Mg2Rh3Au2 [C2/m] was studied in ML-r2SCAN meta-GGA, where its interband ε2 at 3 eV equals 12. Pd7Ga2Sn [I4/mmm] was studied in ML-r2SCAN meta-GGA, where its interband ε2 at 3 eV equals 10. PrRh2Si2 [I4/mmm] was studied in ML-r2SCAN meta-GGA, where its interband ε2 at 3 eV equals 11. Within ML-r2SCAN meta-GGA, Mg2MnPd6 [P4_2/mnm] is found to have an interband ε2 at 3 eV of 11. Within ML-r2SCAN meta-GGA, CaLa2Sc [Amm2] is found to have an interband ε2 at 3 eV of 7.0. YAu4Zn2 [R3m] was studied in ML-r2SCAN meta-GGA, where its interband ε2 at 3 eV equals 8. Within ML-r2SCAN meta-GGA, HfZrMoPt [F-43m] is found to have an interband ε2 at 3 eV of 18. Mg2Zn4Ru [I4/mmm] was studied in ML-r2SCAN meta-GGA, where its interband ε2 at 3 eV equals 19. Within ML-r2SCAN meta-GGA, Au3W3Zn [C2/m] is found to have an interband ε2 at 3 eV of 19. Within ML-r2SCAN meta-GGA, Ag4Bi3InTe8 [Pmmm] is found to have an interband ε2 at 3 eV of 19. GdSc3S4 [Cmmm] was studied in ML-r2SCAN meta-GGA, where its interband ε2 at 3 eV equals 1.4. Ca3GaAlSi2 [Imm2] was studied in ML-r2SCAN meta-GGA, where its interband ε2 at 3 eV equals 14. Within ML-r2SCAN meta-GGA, Y3Cu4Pd9Rh2 [P4mm] is found to have an interband ε2 at 3 eV of 14. Mg6Ag2RuAu4 [C2/m] was studied in ML-r2SCAN meta-GGA, where its interband ε2 at 3 eV equals 8. TiNbZn4 [Pmmm] was studied in ML-r2SCAN meta-GGA, where its interband ε2 at 3 eV equals 12. Zn2PtNb2 [C2/m] was studied in ML-r2SCAN meta-GGA, where its interband ε2 at 3 eV equals 17. Within ML-r2SCAN meta-GGA, Nb2Ni3Ge [P6_3/mmc] is found to have an interband ε2 at 3 eV of 18. Within ML-r²SCAN+rVV10, SrLaHf2Ta2Si2Sn [P-62m] is found to have an interband ε2 at 3 eV of 13. Within ML-r2SCAN meta-GGA, MnGa17Ni24 [P2/m] is found to have an interband ε2 at 3 eV of 9. Within ML-r2SCAN meta-GGA, Sc4Ir3Ag [P4/mmm] is found to have an interband ε2 at 3 eV of 7.8. Ti6Zn5Ga [Cmmm] was studied in ML-r2SCAN meta-GGA, where its interband ε2 at 3 eV equals 13. Within ML-r2SCAN meta-GGA, Nb2V3Cr4InFeCo [I-4m2] is found to have an interband ε2 at 3 eV of 24. Within ML-r2SCAN meta-GGA, AlNiRhZn [P4mm] is found to have an interband ε2 at 3 eV of 10. Ca2Pt3AuSe4 [P-4m2] was studied in ML-r2SCAN meta-GGA, where its interband ε2 at 3 eV equals 9. Pd2Pt3Cu4 [C2/m] was studied in ML-r2SCAN meta-GGA, where its interband ε2 at 3 eV equals 11. ScZn2Rh5 [Pbam] was studied in ML-r2SCAN meta-GGA, where its interband ε2 at 3 eV equals 14. Within ML-r2SCAN meta-GGA, La2Rh4Au2B [I4/mmm] is found to have an interband ε2 at 3 eV of 16. GeMg14Ni [Amm2] was studied in ML-r2SCAN meta-GGA, where its interband ε2 at 3 eV equals 5.4. SrPd4In2Ga [R-3m] was studied in ML-r2SCAN meta-GGA, where its interband ε2 at 3 eV equals 6.5. TiPt3Al [C2/c] was studied in ML-r2SCAN meta-GGA, where its interband ε2 at 3 eV equals 19. Within ML-r2SCAN meta-GGA, Ca2Ir3FeBa4 [P4/nmm] is found to have an interband ε2 at 3 eV of 11. Within ML-r2SCAN meta-GGA, La3RhIr2Al2Fe [P1] is found to have an interband ε2 at 3 eV of 16.